Output of a DFT surrogate:

With an ML model of a learned potential, we obtain for a-Ga31Se36S33 a density of 3.81 g/cm³. Calculations on a-Si0.71La0.17Y0.12O1.719N0.09 with an ML model of a learned potential yield a density of 3.39 g/cm³. Calculations on amorphous 32.5Ta2O5·42.4SiO2·25.2MgO with an ML model of a learned potential yield a density of 5.08 g/cm³. Calculations on a-Ge29As7Se54S10 with an ML model of a learned potential yield a density of 3.87 g/cm³.